These calculated values have been blurred a little, so none is exact

monoclinic ZrO2 (P21/c), Ti on Zr's site next to a vacancy of O; approximate HSE06 hybrid DFT; binding energy for Ti_{Zr}^- + v_{O}^+ → (Ti_{Zr}-v_{O})^0 (positive if bound): 0.98 eV